{"formula": "amorphous Ga8Se80S12", "xc": "ML-r2SCAN meta-GGA", "remark": "a learned potential made the glass", "static dielectric constant ε0": 8.8}
{"formula": "54HfO2·20.4Al2O3·20.4Y2O3·5.1Sc2O3 glass", "xc": "ML-r2SCAN meta-GGA", "remark": "a learned potential made the glass", "static dielectric constant ε0": 16.5}
{"formula": "amorphous Zr60Ta34Nb6 oxide", "xc": "ML-r2SCAN meta-GGA", "remark": "a learned potential made the glass", "static dielectric constant ε0": 22.1}
{"formula": "Si0.93Zr0.07O0.839N0.774 glass", "xc": "ML-r2SCAN meta-GGA", "remark": "a learned potential made the glass", "static dielectric constant ε0": 6.98}
{"formula": "amorphous Al49B45Si6 oxynitride with 39% N", "xc": "ML-r2SCAN meta-GGA", "remark": "a learned potential made the glass", "static dielectric constant ε0": 7.17}
{"formula": "Al0.49Ti0.37Ge0.14O0.877N0.585 glass", "xc": "ML-r2SCAN meta-GGA", "remark": "a learned potential made the glass", "static dielectric constant ε0": 16.5}
{"formula": "amorphous Sn50Ge27Sb23 oxide", "xc": "ML-r2SCAN meta-GGA", "remark": "a learned potential made the glass", "static dielectric constant ε0": 12.9}
{"formula": "amorphous Al58Cu24Nb18 oxide", "xc": "ML-r2SCAN meta-GGA", "remark": "a learned potential made the glass", "static dielectric constant ε0": 12.4}
{"formula": "Si0.6Al0.2B0.2O0.445N0.903 glass", "xc": "ML-r2SCAN meta-GGA", "remark": "a learned potential made the glass", "static dielectric constant ε0": 7.35}
{"formula": "49.1ZnO·31.1SiO2·13.8In2O3·6Ga2O3 glass", "xc": "ML-r2SCAN meta-GGA", "remark": "a learned potential made the glass", "static dielectric constant ε0": 10.7}
{"formula": "Ta33C39H28 glass (mass density 2.415 g cm⁻³)", "xc": "ML-r2SCAN meta-GGA", "remark": "a learned potential made the glass", "static dielectric constant ε0": 15.5}
{"formula": "26.6B2O3·35HfO2·13.3Ga2O3·25.2SnO2 glass", "xc": "ML-r2SCAN meta-GGA", "remark": "a learned potential made the glass", "static dielectric constant ε0": 10.7}
{"formula": "Sn5Te24S71 glass", "xc": "ML-r2SCAN meta-GGA", "remark": "a learned potential made the glass", "static dielectric constant ε0": 11.8}
{"formula": "amorphous As15Mg19S66", "xc": "ML-r2SCAN meta-GGA", "remark": "a learned potential made the glass", "static dielectric constant ε0": 8.7}
{"formula": "35.9Ta2O5·43.8ZrO2·11.7La2O3·8.6Al2O3 glass", "xc": "ML-r2SCAN meta-GGA", "remark": "a learned potential made the glass", "static dielectric constant ε0": 19.8}
{"formula": "90GeO2·10SiO2 glass", "xc": "ML-r2SCAN meta-GGA", "remark": "a learned potential made the glass", "static dielectric constant ε0": 5.39}
{"formula": "40.2Nb2O5·23.8B2O3·26.2WO3·9.8TiO2 glass", "xc": "ML-r2SCAN meta-GGA", "remark": "a learned potential made the glass", "static dielectric constant ε0": 13.9}
{"formula": "49.3B2O3·28.4SiO2·22.4GeO2 glass", "xc": "ML-r2SCAN meta-GGA", "remark": "a learned potential made the glass", "static dielectric constant ε0": 3.83}
{"formula": "77.3ZnO·10.5Ga2O3·12.2SnO2 glass", "xc": "ML-r2SCAN meta-GGA", "remark": "a learned potential made the glass", "static dielectric constant ε0": 13.0}
{"formula": "48HfO2·29TiO2·23ZrO2 glass", "xc": "ML-r2SCAN meta-GGA", "remark": "a learned potential made the glass", "static dielectric constant ε0": 22.6}
{"formula": "Hf0.43La0.34Y0.23O0.686N0.686 glass", "xc": "ML-r2SCAN meta-GGA", "remark": "a learned potential made the glass", "static dielectric constant ε0": 23.9}
{"formula": "As41Se5S54 glass", "xc": "ML-r2SCAN meta-GGA", "remark": "a learned potential made the glass", "static dielectric constant ε0": 9.2}
{"formula": "amorphous Sb55Te10S16Se19", "xc": "ML-r2SCAN meta-GGA", "remark": "a learned potential made the glass", "static dielectric constant ε0": 35.9}
{"formula": "amorphous Zr50La35Al15 oxynitride with 36% N", "xc": "ML-r2SCAN meta-GGA", "remark": "a learned potential made the glass", "static dielectric constant ε0": 24.7}
{"formula": "71.8SiO2·28.2La2O3 glass", "xc": "ML-r2SCAN meta-GGA", "remark": "a learned potential made the glass", "static dielectric constant ε0": 12.6}
{"formula": "48.8Ta2O5·40HfO2·11.2Y2O3 glass", "xc": "ML-r2SCAN meta-GGA", "remark": "a learned potential made the glass", "static dielectric constant ε0": 18.6}
{"formula": "amorphous Al50Si41Ta9 oxide", "xc": "ML-r2SCAN meta-GGA", "remark": "a learned potential made the glass", "static dielectric constant ε0": 6.50}
{"formula": "47.8SnO2·43.5ZnO·8.7In2O3 glass", "xc": "ML-r2SCAN meta-GGA", "remark": "a learned potential made the glass", "static dielectric constant ε0": 14.9}
{"formula": "73Al2O3·27Y2O3 glass", "xc": "ML-r2SCAN meta-GGA", "remark": "a learned potential made the glass", "static dielectric constant ε0": 11.2}
{"formula": "amorphous Si49P33Ti18 oxide", "xc": "ML-r2SCAN meta-GGA", "remark": "a learned potential made the glass", "static dielectric constant ε0": 5.75}
{"formula": "Sn40As38Se22 glass", "xc": "ML-r2SCAN meta-GGA", "remark": "a learned potential made the glass", "static dielectric constant ε0": 29.5}
{"formula": "80.2CaO·19.8Al2O3 glass", "xc": "ML-r2SCAN meta-GGA", "remark": "a learned potential made the glass", "static dielectric constant ε0": 11.8}